Machine-learning estimates, not calculations

* AlN, complex of Al-site Na and Al-site Ca: estimated HSE06 (remark: shallow levels aren't counted) charge-state transition level (1-/2-) referenced to the VBM 1.74 eV
* HfO2 (space group Pca21), Nb on Hf's site next to interstitial C: surrogate HSE06 association energy for Nb_{Hf}• + Cᵢ× ⇌ (Nb_{Hf}-Cᵢ)• (positive if bound) 0.81 eV
* β-Ga₂O₃, complex of a Fe interstitial defect and Ga-site Zn: ML-predicted HSE06 association energy for Fermi level at the conduction band minimum (positive if bound) 0.27 eV
* alpha-quartz SiO₂ (space group P3₂21), complex of an O self-interstitial and Si-site Al: surrogate HSE06 association energy for Fermi level at the valence band maximum (positive if bound) 1.77 eV
* rhombohedral LiTaO₃, vacancy-mediated Se diffusion on the O sublattice, charge state 0: ML-estimated HSE06 migration barrier 3.72 eV
* 3C-SiC (space group F-43m), complex of C-site vanadium and a C-on-Si antisite defect: surrogate HSE06 association energy for Fermi level in the middle of the gap (positive if bound) 1.68 eV
* cubic Y₂O₃ (space group Ia-3), complex of O-site C and Y-site B: ML-predicted HSE06 association energy for B_{Y}× + C_{O}′ ⇌ (B_{Y}-C_{O})′ (positive if bound) 1.6 eV
* ZnO, complex of a C interstitial defect and Zn-site Cd: ML-estimated HSE06 (remark: shallow levels aren't counted) charge-state transition level (2+/1+) referenced to the VBM 1.1 eV